Estimates from a network trained on simulations for known or invented materials

ML-r²SCAN+rVV10 run on Rh3Te4 [R-3m], Rh/Te site exchange, charge: 0 finished: energy to exchange two nearby atoms = 3.25 eV
ML-r2SCAN meta-GGA run on Zr2Al3 [Cmcm], Zr/Al site exchange, charge: 0 finished: energy to exchange two nearby atoms = 2.14 eV
ML-r2SCAN meta-GGA run on InAg2 [C2/c], In/Ag site exchange, charge: 0 finished: energy to exchange two nearby atoms = 0.43 eV
ML-r²SCAN+rVV10 run on InZn2AgTe4 [I-42m], Ag/Zn site exchange, charge: 0 finished: energy to exchange two nearby atoms = 0.15 eV
ML-r2SCAN meta-GGA run on ordered LiIn0.5Ga0.5S2 [I-4], Ga/In site exchange, charge: 0 finished: energy to exchange two nearby atoms = 0.09 eV
ML-r²SCAN+rVV10 run on ZnTe [P63mc], Te/Zn site exchange, charge: 0 finished: energy to exchange two nearby atoms = 5.53 eV
ML-r2SCAN meta-GGA run on OsGd3O7 [Cmc21], Gd/Os site exchange, charge: 0 finished: energy to exchange two nearby atoms = 3.01 eV
ML-r2SCAN meta-GGA run on Ga18Cr2Mg3 [Fd-3m], Ga/Mg site exchange, charge: 0 finished: energy to exchange two nearby atoms = 0.53 eV